Rough figures, taken from calculations and perturbed at random.

Note that the approximate r²SCAN E(−1/+1) - E<sub>VBM</sub> for F on O's site next to Mg on Zr's site in monoclinic ZrO2 (P21/c) (remark: the host may rearrange around F_O–Mg_Zr(+1)) is about 0.05 eV.
The entry for the hydrogen–hydrogen complex (H<sub>i</sub>–H<sub>i</sub>) in wurtzite GaN records the approximate HSE E<sub>b</sub> (energy cost of separating the pair) for Fermi level at the valence band maximum as about 0.07 eV.
Q: What is the approximate r²SCAN unrelaxed work of separation for the crystalline Ti/amorphous ZrO<sub>2</sub> interface (remark: a learned potential made the glass)? A: 4.7 J/m².
The approximate HSE06+SOC value of the conduction band lineup (second layer measured from the first layer) for the junction between Al<sub>0.6875</sub>Ga<sub>0.3125</sub>As<sub>0.5</sub>Sb<sub>0.5</sub> and InAlAs (In fraction 0.75), coherently strained to (001)-oriented InP is about -0.85 eV.
The table lists the approximate r²SCAN ΔE relative to the closest pair (lowest found, q = 0, d = 4.9 Å) for the cadmium–oxygen complex (Cd<sub>In</sub>–O<sub>P</sub>) in zinc-blende InP as 0.4 eV.
Question: For a Fm-3m LiBr(100)/F-43m CdSe(100) stack, what is the conduction band lineup (film measured from the substrate) in approximate r²SCAN+rVV10 with HSE06 band edges? Answer: about 2.7 eV.
This section concerns GaP on Si(001) with N incorporated on Si sites at the interface (1.69×10¹⁴ per cm²) (remark: another sort of site lies lower), whose interface segregation energy E<sub>seg</sub> with respect to bulk Si in approximate r²SCAN is -0.55 eV.
With exchange and correlation described by approximate r²SCAN+rVV10 with HSE06 band edges, the valence band lineup (bottom layer measured from the top layer) for monolayer PtSe<sub>2</sub> stacked on monolayer WTeS (remark: this method failed a lab check: barrier for holes) is about -0.3 eV.
At the approximate HSE level, the E(+1/+2) - E<sub>VBM</sub> for the hydrogen–oxygen complex (H<sub>i</sub>–O<sub>i</sub>) in HfZrO<sub>4</sub> (Pc, an ordered alloy) is -0.06 eV.
When a Σ5(210) GB (form II) in Cu with C_i in void 2 and O_Cu at the large-volume site is treated with approximate r²SCAN, the segregation energy normalised per defect is -0.50 eV.
What does approximate r²SCAN give for the E<sub>seg</sub> at the most stable site of Si in Co at 700 K? -0.22 eV.
In approximate r²SCAN, the E(+1/+2) - E<sub>VBM</sub> associated with As on C's site next to interstitial H in C (Fd-3m) (remark: As_C–H_i(+2) is lower with its parts further apart) is about -0.33 eV.
The approximate r²SCAN prediction for the upper bound for the barrier height of long-range 3-D migration of Sn migration by the interstitial mechanism in HfO2 (Pca21, polar orthorhombic, charge +4) (remark: r2SCAN's barrier changed by +0.41 eV from the smaller supercell to the larger, so it may not be converged in the cell's size) is about 3.1 eV.
